Properties predicted by machine learning for known or invented materials

According to ML-hybrid DFT (HSE06), CsHg2AlSe4 (P3121) has an electronic permittivity of 5.6.